ML-r²SCAN gives the (210) surface of Ba2CdNbO6 in Fm-3m, cubic a workfunction of 5.17 eV.